{"compound": "Rb2LiCl3", "space_group": "Cmcm", "method": "ML-r²SCAN+rVV10", "electron effective mass [m_e]": 0.45}